Estimates, from a fitted model

# ML-estimated a-axis lattice constant [Å]; ML-estimated linear thermal expansion coefficient [10⁻⁶/K]; ML-estimated average atomic volume [Å^3]
CoBa3GeO6 (R-3c) 9.9 13.3 16.29
MgTbPO (R-3m) 3.88 10.3 17.29
hafnium iron phosphide Hf5Fe4P4 (I4/m) 7.0 9.4 14.47
calcium strontium tungsten oxide Ca0.7Sr0.3WO4 (I41/a) 5.37 12.3 13.51
Nb-Rh compound NbRh7 (P-6m2) 4.78 8.3 14.05
Mn-V-Mo compound Mn0.75V4.25Mo3 (P4/mmm) 3.04 8.1 14.21
Ir-Rh-Pt compound Ir1.96Rh0.04Pt (Fm-3m) 4.31 6.9 14.41
Si2Os (I4/mmm) 3.85 6.6 13.77
Cu-Ti-V-Sn compound Cu2Ti0.9V0.1Sn (Fm-3m) 6.6 14.8 15.24
gallium chromium vanadium sulfide GaCr2.8V1.2S8 (F-43m) 9.7 10.8 17.76
Ba2Nd0.82Mn0.18MoO6 (I4/m) 6.5 9.4 14.95
PtZn3Nd4Sr4O15 (P63mc) 9.8 11.8 13.97
PNiSe (P213) 5.75 11.6 15.51
La-In-Ni compound LaInNi2 (Fm-3m) 5.64 13.7 19.47
cerium lanthanum oxide Ce0.57La0.43O5.46 (Pm-3m) 7.6 16.9 16.02
cerium nickel phosphide CeNi2P2 (I4/mmm) 3.93 15.0 14.93